| crystal | symmetry | case | functional | remark | result |
|---|---|---|---|---|---|
| melt-quenched amorphous 39HfO2–33MgO–28ZrO2 (mol%) | - | - | ML-r2SCAN+rVV10 | a learned potential made the glass | dens. 6.69 g/cm³ |
| SnGe2S3 | Pnma | neutral Sn vacancy, Sn-rich | ML-DFT (r2SCAN) | - | defect formation enthalpy ΔHf 1.81 eV |